Q: What does ML-r2SCAN with HSE06 band edges give for Al on Mg's site in Sr3Mg2Cu2As4 [P-3m1] (remark: further charges may be stable)?
A: The (0/+) thermodynamic transition level below the conduction band edge is 0.04 eV.